Estimates for ideal, clean interfaces

| Crystal | Theory | Remark | Separation work [J m-2] |
|---|---|---|---|
| P6/mmm HfB2(0001) grown on R-3m GaGeTe(0001) | surrogate r2SCAN+rVV10 | this method failed a lab check: work of separation | 1.57 |
| Fm-3m LaBi(100) grown on Fm-3m HfN(100) | surrogate r2SCAN+rVV10 | - | 1.36 |
| Pm-3m TbMg(100) grown on I4/m Zr5Te4(110) | surrogate r2SCAN+rVV10 | - | 1.83 |
| C2/m AlNbO4(20-1) grown on Fm-3m MgSe(100) | surrogate r2SCAN+rVV10 | - | 0.75 |